Learned estimates of DFT results (not simulated directly)

formula	symmetry	method	remark	estimated E_g^dir [eV]
monoclinic Na₁₀Li₁₁P₇	Pc	ML-r²SCAN+rVV10	-	1.46
triclinic Ba₂MnGaN₃	P1̄	ML-r2SCAN	-	0.64
monoclinic InAsSe₃	C2/m	ML-HSE06	-	0.96
Pb3TiO5	P1	ML-r2SCAN	-	2.91
tetragonal Zn₄PS₂Br	I4̄	ML-r2SCAN	-	2.41
monoclinic Cd₂Al₂O₅	Cc	ML-r2SCAN	-	2.01
Pb23SnMo8O48	P1	ML-r²SCANh	-	2.50
orthorhombic SrMnCl₄	Cmcm	ML-HSE06	-	5.59
monoclinic cesium tetrachloromercurate	P2₁/c	ML-HSE06	-	4.33
C22H18N4O4	Fddd	ML-HSE06	-	2.62
monoclinic Rb₂Na₂Sm₄Nb₂O₁₃	C2/c	ML-r2SCAN	4f levels left out	4.28
monoclinic BaLi₂SiSe₂S₂	C2	ML-r2SCAN	-	2.85
monoclinic LiAsH₂Se₂	C2/m	ML-r²SCAN+rVV10	-	1.62
rhombohedral K₆BaTi₈O₂₀	R3̄	ML-r²SCAN+U	-	3.64
triclinic Se₄H₆O₆	P1̄	ML-HSE06	-	4.42
cubic Ba₂CaH₆	Fm3̄m	ML-HSE06	-	3.31
Ni3Ga2O6	P4/mnc	ML-HSEsol	-	3.34
cubic LiSrRhH₆	F4̄3m	ML-r2SCAN	-	3.60
orthorhombic C₆H₈Br₈N₄Pt	Pnnm	ML-r²SCAN+rVV10	-	1.83
MgMnF4	Cmmm	ML-HSE06	-	5.32
monoclinic C₁₀H₁₁NO₈Zn	P2₁	ML-HSE06	-	3.58
orthorhombic Tb₃FeO₆	Cmc2₁	ML-HSE06	4f levels left out	4.37
GeH2F2	Im-3m	ML-r²SCAN+rVV10	-	5.15
triclinic Cs₁₇Ba₇BeCl₅F₄₂	P1̄	ML-HSE06	-	3.28